Machine-learning estimates for known or invented materials (not simulated directly).

A (213)-oriented surface of Ga2SiO5 in I4_1/amd was studied in ML-r2SCAN+rVV10, where its valence band maximum below the vacuum level equals 7.80 eV.
Within ML-r2SCAN+rVV10, a (110)-oriented surface of Tl2PdAs2S5 in C2/c is found to have a valence band maximum below the vacuum level of 5.08 eV.
The (100) surface of BeF2 in Cmc21 was studied in ML-r2SCAN+rVV10, where its valence band maximum below the vacuum level equals 10.02 eV.
Within ML-r2SCAN meta-GGA, the (100) surface of Ba3Si2As4 in C2/c is found to have a valence band maximum below the vacuum level of 3.32 eV.
A (3-1-21)-oriented surface of ScGa3Te6 in P-31c was studied in ML-r2SCAN+rVV10, where its valence band maximum below the vacuum level equals 5.49 eV.
Within ML-r2SCAN+rVV10, a (001)-oriented surface of NaGa2IrO6 in Cmcm is found to have a valence band maximum below the vacuum level of 3.97 eV.
Within ML-r2SCAN meta-GGA, a (001)-oriented surface of CaScCrO4 in Pnma is found to have a valence band maximum below the vacuum level of 4.73 eV.
A (112)-oriented surface of CsCdIn2As3 in P4_2/mmc was studied in ML-r2SCAN meta-GGA, where its valence band maximum below the vacuum level equals 4.22 eV.
A (010)-oriented surface of Cd2BeS3 in Cc was studied in ML-r2SCAN+rVV10, where its valence band maximum below the vacuum level equals 6.42 eV.
Within ML-r2SCAN+rVV10, the (110) surface of CaTe3O8 in P42/m is found to have a valence band maximum below the vacuum level of 5.61 eV.
Within ML-r2SCAN+rVV10, a (001)-oriented surface of Sn2OS in P2_1/m is found to have a valence band maximum below the vacuum level of 4.85 eV.
Within ML-r2SCAN+rVV10, a (01-15)-oriented surface of NaLaS2 in R-3m is found to have a valence band maximum below the vacuum level of 5.14 eV.
A (10-14)-oriented surface of Ni11Co2O14 in R3 was studied in ML-r2SCAN meta-GGA, where its valence band maximum below the vacuum level equals 4.71 eV.
A (111)-oriented surface of BaYScTe4 in P2/m was studied in ML-r2SCAN meta-GGA, where its valence band maximum below the vacuum level equals 4.92 eV.
Within ML-r2SCAN meta-GGA, a (021)-oriented surface of RaGa2SiS6 in P1 is found to have a valence band maximum below the vacuum level of 5.80 eV.
A (201)-oriented surface of K2MgCl4 in Cmmm was studied in ML-r2SCAN+rVV10, where its valence band maximum below the vacuum level equals 6.78 eV.
A (001)-oriented surface of Sr3YAlN4 in Pnna was studied in ML-r2SCAN+rVV10, where its valence band maximum below the vacuum level equals 2.25 eV.
Within ML-r2SCAN meta-GGA, a (100)-oriented surface of Li2TiN2 in Pmma is found to have a valence band maximum below the vacuum level of 3.77 eV.
Within ML-r2SCAN meta-GGA, a (201)-oriented surface of Ba2(CN2)Br2 in C2/m is found to have a valence band maximum below the vacuum level of 5.50 eV.
Within ML-r2SCAN meta-GGA, a (100)-oriented surface of Lu2Pb2O7 in P2_1/c is found to have a valence band maximum below the vacuum level of 6.54 eV.
Within ML-r2SCAN+rVV10, a (010)-oriented surface of Na2O3 in Fdd2 is found to have a valence band maximum below the vacuum level of 3.95 eV.
Within ML-r2SCAN+rVV10, a (01-12)-oriented surface of Be3Cd(O2)F6 in R-3 is found to have a valence band maximum below the vacuum level of 8.13 eV.
A (22-3)-oriented surface of Li3Mn3InB7O18 in C2 was studied in ML-r2SCAN meta-GGA, where its valence band maximum below the vacuum level equals 5.90 eV.
A (110)-oriented surface of Al2GeSiS6 in Cc was studied in ML-r2SCAN+rVV10, where its valence band maximum below the vacuum level equals 6.14 eV.
Within ML-r2SCAN meta-GGA, a (102)-oriented surface of Sr3Be4Te7 in C2 is found to have a valence band maximum below the vacuum level of 4.97 eV.
A (001)-oriented surface of CsSO2F in Pnma was studied in ML-r2SCAN meta-GGA, where its valence band maximum below the vacuum level equals 6.09 eV.
Within ML-r2SCAN meta-GGA, a (11-20)-oriented surface of Rb4Zn7Sn6Sb10 in R3c is found to have a valence band maximum below the vacuum level of 3.88 eV.
Within ML-r2SCAN meta-GGA, a (101)-oriented surface of C6H3N2SBr in P-1 is found to have a valence band maximum below the vacuum level of 5.92 eV.
Within ML-r2SCAN meta-GGA, a (0001)-oriented surface of Lu6WO12 in R-3 is found to have a valence band maximum below the vacuum level of 6.20 eV.
A (11-20)-oriented surface of Rb3SrY3Se7 in R3m was studied in ML-r2SCAN+rVV10, where its valence band maximum below the vacuum level equals 4.51 eV.
Within ML-r2SCAN meta-GGA, a (11-20)-oriented surface of SnNiO3 in R3c is found to have a valence band maximum below the vacuum level of 6.44 eV.